A fitted model's guesses for materials that may not exist (not first-principles results)

Task: estimate the ML-HSE06 result for the point defect Y<sub>i</sub> in Y<sub>3</sub>AlTe<sub>6</sub> [R-3] (remark: further charges may be stable).
Answer: charge-state transition level (0/+) referenced to the VBM 1.45 eV

Q: What does ML-r2SCAN+rVV10 give for NbSe<sub>2</sub>(0001) deposited on trigonal La<sub>2</sub>O<sub>3</sub>(01-11) (remark: this method failed a lab check)?
A: The work of separation W<sub>sep</sub> is 0.48 J/m².

Task: estimate the ML-r²SCAN result for Mo<sub>3</sub>CrC<sub>4</sub> [P-6m2].
Answer: estimated band gap E<sub>g</sub> 0.00 eV

Task: estimate the ML-r²SCAN result for the (111) surface plane of MgPt<sub>5</sub>Si [P4/mmm].
Answer: work function 4.94 eV

Q: What does ML-r2SCAN+rVV10 give for KLa<sub>2</sub>Cl<sub>7</sub> [Cmmm]?
A: The ΔE<sub>f</sub> is -2.65 eV per atom.

Q: What does ML-r2SCAN with HSE06's shift give for a-GeO<sub>2</sub>–La<sub>2</sub>O<sub>3</sub>–Ta<sub>2</sub>O<sub>5</sub> (55.1 mol% GeO<sub>2</sub>, 23.2 mol% La<sub>2</sub>O<sub>3</sub>, 21.7 mol% Ta<sub>2</sub>O<sub>5</sub>) (remark: a learned potential made the glass; this method failed a lab check)?
A: The estimated Tauc bandgap E<sub>g</sub> is 5.12 eV.

Task: estimate the ML-r²SCAN result for Rh and H on each other's sites in LiCa2RhH5 [P4/mmm] (charge: 0).
Answer: ΔE for site exchange of a nearby atom pair 2.27 eV

Task: estimate the ML-r2SCAN+rVV10 result for K(110) in contact with NiSi<sub>2</sub>(110) (remark: this method failed a lab check).
Answer: work of separation W<sub>sep</sub> 1.21 J/m²

Task: estimate the ML-HSE06+SOC result for the Ga<sub>0.0625</sub>In<sub>0.9375</sub>As/In<sub>0.5</sub>Al<sub>0.4375</sub>Ga<sub>0.0625</sub>As<sub>0.5</sub>Sb<sub>0.5</sub> heterojunction (substrate: InP(001)) (remark: this method failed a lab check).
Answer: band offset CBM(second layer) − CBM(first layer) 0.90 eV

Q: What does ML-DD-RSH-CAM with spin-orbit coupling give for Zn2Hg3Se10 [P-1]?
A: The estimated band gap E<sub>g</sub> is 1.70 eV.

Q: What does ML-r2SCAN+rVV10 with HSE06 band edges give for As on Se's site in CaLa2ZrSe6 [Cmce] (in the growth that favours it most) (remark: further charges may be stable)?
A: The energy of defect formation with the Fermi level at the gap centre is 1.10 eV.

Q: What does ML-HSE06 give for Sm3Ga3SbSe2 [P6mm] (remark: 4f levels left out)?
A: The estimated band gap E<sub>g</sub> is 0.00 eV.

Task: estimate the ML-HSE06+SOC result for the Ge<sub>0.25</sub>Si<sub>0.75</sub>/Ge<sub>0.40625</sub>Si<sub>0.59375</sub> heterojunction (substrate: Si(001)) (remark: this method failed a lab check).
Answer: band offset VBM(first layer) − VBM(second layer) -0.16 eV

Task: estimate the ML-r2SCAN with HSE06 band edges result for the point defect V<sub>Er</sub> in SrEr<sub>2</sub>Ta<sub>2</sub>O<sub>9</sub> [Cmc2<sub>1</sub>] (growth conditions giving the lowest defect formation energy) (remark: further charges may be stable).
Answer: energy of defect formation with the Fermi level at the gap centre 2.06 eV

Q: What does ML-r²SCAN give for crystalline NbZrC2 on amorphous HfSiO4 (remark: a learned potential made the glass)?
A: The unrelaxed W<sub>sep</sub> is 1.18 J/m².

Q: What does ML-PBE0 give for FeGa8Zn7O28 [P1]?
A: The estimated band gap E<sub>g</sub> is 3.18 eV.

Q: What does ML-r2SCAN+rVV10 give for a-Al<sub>0.81</sub>Li<sub>0.19</sub>O<sub>0.77</sub>N<sub>0.36</sub> (remark: a learned potential made the glass)?
A: The Young modulus is 164 GPa.

Task: estimate the ML-r2SCAN+U+rVV10 result for CuNpBr6 [C2].
Answer: hole eff. mass 5.2 m₀

Task: estimate the ML-r2SCAN+rVV10 with HSE06 band edges result for Ta(110) on ScPO4(100) (zircon structure).
Answer: electron barrier height 1.90 eV

Q: What does ML-r²SCAN give for NiHf4Au3 [I4/mmm]?
A: The compression modulus is 155 GPa.

Q: What does an ML model of a dielectric-dependent hybrid+SOC give for the β-In<sub>0.5</sub>Al<sub>1.5</sub>O<sub>3</sub>/β-Ga<sub>2</sub>O<sub>3</sub> heterojunction (substrate: β-AlGaO<sub>3</sub>(010)) (remark: this method failed a lab check)?
A: The band offset CBM(second layer) − CBM(first layer) is -0.78 eV.

Task: estimate the ML-DD-r2SCANH with spin-orbit coupling result for LiGaTi<sub>2</sub>O<sub>6</sub> [P-31m].
Answer: estimated band gap E<sub>g</sub> 4.84 eV

Task: estimate the ML-HSE06 result for the (101) surface plane of SrLa<sub>2</sub>ZnS<sub>5</sub> [I4/mcm] (from the bulk band edges).
Answer: ionization potential 6.08 eV

Q: What does ML-r2SCAN+rVV10 give for Ir36H16F10O2 [P-1]?
A: The ΔE<sub>f</sub> is -0.30 eV per atom.

Q: What does ML-r²SCAN give for Zn<sub>3</sub>BN<sub>3</sub> [P6<sub>3</sub>/m]?
A: The electron band mass is 0.260 m₀.

Task: estimate the ML-r2SCAN+rVV10 result for SnO<sub>2</sub>(110) deposited on Cu(100) (remark: this method failed a lab check).
Answer: work of separation W<sub>sep</sub> 1.77 J/m²

Task: estimate the ML-r²SCAN result for YEr<sub>2</sub>Be<sub>6</sub>Ir<sub>6</sub> [Cm].
Answer: ΔE<sub>f</sub> -0.74 eV per atom

Q: What does ML-r2SCAN+rVV10 with HSE06 band edges give for the point defect Mo<sub>Sb</sub> in Ca<sub>5</sub>Ga<sub>2</sub>Sb<sub>6</sub> [Pbam] (remark: further charges may be stable)?
A: The charge-state transition level (0/+) referenced to the VBM is 0.07 eV.

Q: What does ML-r2SCAN+rVV10 with HSE06 band edges give for the PdBi<sub>2</sub>/1L BiOCl junction (remark: this method failed a lab check)?
A: The electron barrier height is -0.34 eV.

Task: estimate the ML-r2SCAN+rVV10 result for the (001) surface plane of RbPtSb<sub>2</sub> [Cmcm].
Answer: work function 3.54 eV

Q: What does ML-r2SCAN+rVV10 give for AuSn<sub>4</sub>(001) deposited on Ca<sub>4</sub>P<sub>2</sub>O(101) (remark: this method failed a lab check)?
A: The work of separation W<sub>sep</sub> is 1.15 J/m².

Task: estimate the ML-r²SCAN result for Sc<sub>4</sub>H<sub>4</sub>SeO<sub>3</sub> [P-1].
Answer: ΔE<sub>f</sub> -2.16 eV per atom